According to ML-HSE, SnTe$_{3}$P$_{4}$Ru$_{3}$ (P6$_{3}$, #173) has an estimated band gap of 0.53 eV. At the ML-r²SCAN level, Hf$_{2}$Pd$_{3}$Cu$_{4}$ (C2/m, #12) shows a shear modulus of 59 GPa. At the ML-r2SCAN with hybrid band edges level, amorphous La1O1.09N0.27 on InP (remark: a learned potential made the glass; this method failed a lab check) shows an electron barrier of 1.65 eV. According to ML-r2SCAN+rVV10, cubic KMgF$_{3}$(110) grown on hexagonal MoTe$_{2}$(0001) (remark: this method failed a lab check) has a work of separation of 0.25 J/m². According to ML-r²SCAN, YNi$_{2}$In (Pnma, #62) has a plasma frequency of 3.06 eV. At the ML-r²SCAN level, Sr2Cu3Ga4Al (P-4m2) shows a shear modulus of 36.6 GPa. At the ML-r²SCAN level, Na$_{3}$Sr$_{2}$SbO$_{6}$ (Fddd, #70) (remark: without LO-TO splitting) shows a highest zone-center phonon frequency of 580 cm⁻¹. At the ML-r²SCAN level, a-SiLaYON (18.3 at.% Si, 12.6 at.% La, 7.3 at.% Y, 52.5 at.% O and 9.3 at.% N) (remark: a learned potential made the glass) shows an estimated gap with tail states of 3.64 eV. According to ML-r2SCAN+rVV10, RbYMnTe$_{3}$ (Cmcm, #63) has a mean electron effective mass of 2.08 electron masses. According to ML-r²SCAN, NbFe$_{4}$Rh (F$\bar{4}$3m, #216) has a shear modulus of 87 GPa. According to ML-r²SCAN, a neutral oxygen vacancy in NiNbO$_{4}$ (I4$_{1}$md, #109) (O-rich limit) has a formation energy of 1.13 eV. According to ML-r2SCAN+rVV10, Pt(111) on NbN(110) (rock salt structure) (remark: this method failed a lab check) has a work of separation of 4.00 J/m².